Learned estimates of DFT results for known or invented materials:

[ML-r2SCAN+rVV10] ML GeSe on a Ru(101̄1) electrode: unrelaxed W_sep = 3.7 J m-2
[ML-r2SCAN+rVV10] ML PbI₂ on an Os(0001) electrode: unrelaxed W_sep = 0.6 J m-2
[ML-r2SCAN+rVV10] ML SnSe on a Pt(111) electrode: unrelaxed W_sep = 1.9 J m-2
[ML-r2SCAN+rVV10] ML Bi₂Se₃ on a Zn(101̄0) electrode: unrelaxed W_sep = 0.4 J m-2
[ML-r2SCAN+rVV10] ML MoSi₂N₄ on an AuAl₂(111) electrode: unrelaxed W_sep = 0.3 J m-2
[ML-r2SCAN+rVV10] ML SnSe₂ on a Pd(111) electrode: unrelaxed W_sep = 2.0 J m-2
[ML-r2SCAN+rVV10] ML MoTe₂ on a NiAl(110) electrode: unrelaxed W_sep = 0.8 J m-2
[ML-r2SCAN+rVV10] ML BiOI on a VTe₂ electrode: unrelaxed W_sep = 0.2 J m-2
[ML-r2SCAN+rVV10] monolayer PdSe2 on Cu(110): unrelaxed W_sep = 1.9 J m-2
[ML-r2SCAN+rVV10] monolayer PtTe2 on TiSe2: unrelaxed W_sep = 0.3 J m-2
[ML-r2SCAN+rVV10] ML WS₂ on a RhTe₂ electrode: unrelaxed W_sep = 0.3 J m-2
[ML-r2SCAN+rVV10] ML ZrNCl on a ZrSiTe electrode: unrelaxed W_sep = 0.2 J m-2